Estimated by a model fitted to DFT

ML-estimated r2SCAN+rVV10 predicts that Pnnm RuSb2(110) on P-43m Cu3TaS4(110) has a work of separation of 0.8 J/m².

ML-estimated r2SCAN+rVV10 predicts that P63mc Ru7B3(11-20) on Pm-3m TmIn3(110) has a work of separation of 3.6 J/m².

ML-estimated r2SCAN+rVV10 gives Ni2B(110) on top of V3B4(001) a work of separation of 5 J/m².

ML-estimated r2SCAN+rVV10 predicts that Pt3Sn(111) on C-ended WC(0001) (tungsten carbide structure) (remark: this method has passed no lab check, and failed one on pairs that react) has a work of separation of 4.1 J/m².

ML-estimated r2SCAN+rVV10 predicts that Nb3Sn(110) on top of LuNbO4(010) (remark: this method failed a lab check: work of separation) has a work of separation of 1.6 J/m².

ML-estimated r2SCAN+rVV10 gives R-3m RbLuSe2(0001) on P-3m1 CaMg2N2(0001) a work of separation of 0.2 J/m².

ML-estimated r2SCAN+rVV10 gives R-3m AgScO2(01-12) on P4/nmm NdSF(001) a work of separation of 0.9 J/m².

ML-estimated r2SCAN+rVV10 gives PdSb2(110) on top of CuGaS2(110) (remark: this method failed a lab check: work of separation) a work of separation of 1 J/m².

ML-estimated r2SCAN+rVV10 predicts that TiGe2(001) on top of PdHg(110) has a work of separation of 2.1 J/m².

ML-estimated r2SCAN+rVV10 predicts that Pm-3m LaZn(111) on Pnma YAlO3(110) (remark: this method failed a lab check: work of separation) has a work of separation of 1.6 J/m².

ML-estimated r2SCAN+rVV10 predicts that TbHg(100) on top of TiC(100) has a work of separation of 2.6 J/m².

ML-estimated r2SCAN+rVV10 gives Ni(111) on Bi2O3(010) (bismite structure) (remark: this method failed a lab check: a work of adhesion's change between two substrates) a work of separation of 1.3 J/m².